This document contains no calculations or measurements, only machine-learned estimates of what each named method would give. Some random noise has been added.

For reference, the ML-HSE06 incremental binding energy (separate cluster and interstitial minus the combined complex, all neutral) for interstitial O trapped by the vacancy-centred Bi4V cluster in diamond cubic Si (Fd-3m) is 0.9 eV.
Using ML-HSE06, we find that the E_bind (positive if bound) for neutral defects for Te on Si's site next to interstitial W in diamond cubic Si (Fd-3m) is 0.4 eV.
Note on Hf on Si's site next to Li on Si's site in diamond cubic Si (Fd-3m): pairing energy (energy cost of separating the pair) for neutral pair from neutral constituents with ML-HSE06 is 2.5 eV.
The short answer is that the ML-HSE06 incremental interstitial binding energy for one Au atom in an interstitial position added to the B4V complex in elemental silicon-I (remark: all defects neutral) is 4.39 eV.
The ML-HSE06 result for the interstitial trapping energy (energy before capture minus energy after, neutral charge states throughout) of diamond-cubic germanium containing one W atom in an interstitial position attached to a dopant-vacancy complex of composition As4V is about 2.0 eV.
The ML-HSE06 neutral-interstitial binding energy for the Cl interstitial trapped by the vacancy-dopant cluster P2V in diamond-cubic Ge (Fd-3m, No. 227) is 3.0 eV.
When a complex of Si-site Se and Sc in an interstitial position in zincblende Si0.5Ge0.5 (F-43m, #216, chemically ordered alloy) is treated with ML-HSE06, the E_b for neutral defects (positive = bound) is 1.4 eV.
Estimated total binding energy (neutral cluster relative to all its separate neutral parts, positive if bound) for a cluster of one Ge and two Al substituted next to a vacancy in elemental silicon (ML-HSE06): 2.9 eV.
In the case of an interstitial Au atom adjacent to a Na atom occupying a Ge lattice site in zinc-blende SiGe (modeled as an ordered alloy), the binding energy (positive if they attract) (between neutral defects) from ML-HSE06 is 3.29 eV.
In ML-HSE06, the capture energy (drop in energy on adding one neutral interstitial to the neutral cluster) associated with the C interstitial bound to a vacancy decorated with three C on adjacent substitutional sites in Ge is about 4.59 eV.
The ML-HSE06 data give the binding energy (positive if they attract) (between neutral defects) for a substitutional H impurity neighboring a substitutional Mo impurity (H_Ge–Mo_Ge) in α-Ge as 1.9 eV.
System: W at an interstitial site held at the Te4V cluster in diamond cubic Si (Fd-3m); functional: ML-HSE06; incremental binding energy (separate cluster and interstitial minus the combined complex, all neutral): 0.23 eV.
Within ML-HSE06, the pair binding energy (neutral defects, > 0 is attractive) for substitutional Au on the Ge site next to O at an interstitial site (Au$_{\mathrm{Ge}}$–O$_{\mathrm{i}}$) in zinc-blende Si$_{0.5}$Ge$_{0.5}$ (ordered alloy) comes to 0.34 eV.
Entry for one N atom in an interstitial position trapped by a vacancy whose nearest neighbours include one Zn in diamond-cubic Ge (Fd-3m): ML-HSE06 incremental binding energy (separate cluster and interstitial minus the combined complex, all neutral) = 3.4 eV.
The E_bind (neutral pair from neutral constituents, isolated defects minus complex) that ML-HSE06 assigns to the Pd-Zr pair (Pd_i–Zr_Si) in zinc-blende SiGe (compositionally ordered alloy) is 1.23 eV.
In the case of the SnV cluster in Ge after capturing interstitial Cu (remark: all defects neutral), the interstitial trapping energy from ML-HSE06 is 2.7 eV.
As for Sr(Ge)–Nb(Ge) in diamond-cubic Ge (Fd-3m, no. 227), the binding energy (positive if they attract) (between neutral defects) with ML-HSE06 comes out at about 2.99 eV.
